Estimates, from a fitted model

Columns: ML-estimated polycrystalline bulk modulus [GPa]; ML-estimated melting point [K]; ML-estimated Debye temperature [K]; ML-estimated energy of formation [eV/atom]
MgCdSi2As4: 71 1168 297 -0.29
SbAuS$_4$: 22 767 180 -0.12
Ir$_{0.97}$Co$_{0.03}$O$_2$: 300 1801 435 -0.9
Re$_2$Te$_{0.06}$C$_{0.94}$: 360 2799 400 -0.06
Ni$_5$Zn$_8$: 120 1162 375 -0.25
PN [P$\bar{6}$2m]: 50 832 502 -0.04
Mn$_{5.1}$Cu$_{0.9}$N$_{5.4}$: 150 1451 489 -0.31
Tm$_2$Sn$_2$S$_7$: 65 1349 280 -1.3
P3RhS6: 25 815 238 -0.42
YbV$_2$: 80 1360 210 0.03
Ni$_2$MnGa$_{0.9}$Ge$_{0.1}$: 140 1389 299 -0.32
Ta$_2$S$_5$: 41 1428 236 -1.0
SiCu2O4 [P21/c]: 100 1457 480 -1.8
YbMn$_2$Bi$_2$: 39 1157 172 -0.36
Ge$_2$Fe$_{12}$Sn$_7$: 100 1230 311 -0.07
Rb$_2$Mg(GeS$_3$)$_2$: 23 988 221 -1.1
GdCrSe$_3$: 80 1611 268 -1.4
TbSiO$_4$: 190 1977 507 -3.4
FeSiH$_6$O$_6$: 68 709 548 -1.6
Zr$_5$Si$_4$O: 150 2455 484 -1.4
TaNbB$_2$O$_8$: 280 1798 722 -2.9
LaRe [Fm$\bar{3}$m]: 90 1695 159 0.09
I$_2$Ag: 17 597 111 -0.21
RbAgTe: 24 1072 159 -0.70